Y5Si3 on F-terminated diamond(001) by ML-r2SCAN with HSE06 band edges (remark: this method failed a lab check) -> Φ_Bn 0.36 eV